Properties predicted by machine learning for possibly hypothetical materials (not simulated directly):

## Na2Sr3LiAlAs4 (C2/m), (100) surface
ML-r2SCAN results
surface energy: 0.6 J/m2

## Li2AgUSe4 (P2/m)
ML-r2SCAN results
formation energy: -1.2 eV/atom

## Ta2V3Si4 (C2/m)
ML-LDA results
formation energy: -0.6 eV/atom

## Ga21Si9Sb29 (P-1)
ML-r²SCAN and r²SCAN+rVV10 results
electronic permittivity: 15

## Zn0.375Cd0.625Se/Hg0.25Mg0.75S on GaAs(001)
ML-HSE06 with spin–orbit coupling results
remark: this method failed a lab check
hole barrier from the first layer into the second: 1.1 eV

## LuHfNbN4 (P21), (101) surface
ML-r2SCAN results
surface energy: 1.6 J/m2

## ScAlZnPd (Pm-3m)
ML-r2SCAN results
phonon-limited resistivity at 300 K: 19 μΩ cm

## Ca2LiN (R-3m)
ML-r2SCAN results
bulk modulus: 29 GPa

## Fe6Tc4Ni25 (R-3c), (11-20) surface
ML-r2SCAN results
work function: 4.6 eV

## junction between ZnS0.25Se0.25Te0.5 and Hg0.3125Mg0.6875S0.875Te0.125 on GaAs(001)
ML-HSE06 with spin–orbit coupling results
remark: this method failed a lab check
electron barrier from the first layer into the second: -0.9 eV

## Sb3MoS2 (P-3m1)
ML-r²SCAN+rVV10 results
remark: without LO-TO splitting
highest zone-center phonon frequency: 366 cm-1

## P-62m Pt2Ge(11-21) on Pnma Ba3GeO(010)
ML-r²SCAN+rVV10 results
remark: this method failed a lab check
work of separation: 1.7 J/m²